Calculated results with some random noise added

Formula; Space group; Case; Theory; Remark; Result
wurtzite GaN; -; B_Ga-F_N complex; approximate HSE06; -; complex binding energy, B_Ga(0) + F_N(0) → B_Ga–F_N(0) 0.97 eV
monoclinic HfO2; P21/c; one S atom in place of a host O atom with substitutional F on the O site as its nearest neighbour; approximate HSE06; "F_O–S_O(+5) may not be converged; a level of F_O–S_O may be missing"; association energy for F_O(+1) + S_O(+4) → F_O–S_O(+5) -0.38 eV